* amorphous Ge28Sb16S35Se21: ML-r²SCAN+rVV10 (remark: a learned potential made the glass) elastic modulus 23.0 GPa
* glassy Hf0.23As0.21Se0.56: ML-r²SCAN+rVV10 (remark: a learned potential made the glass) elastic modulus 32.8 GPa
* glassy Zn0.76Si0.17Sn0.07O1.24: ML-r²SCAN+rVV10 (remark: a learned potential made the glass) elastic modulus 92 GPa
* melt-quenched amorphous Co0.82Si0.18 (3.235 g/cm3): ML-r²SCAN+rVV10 (remark: a learned potential made the glass) elastic modulus 311 GPa